ML-r2SCAN predicts that Y7PtS3 (space group I-4m2) has an interband ε2 (1.5 eV) of 18.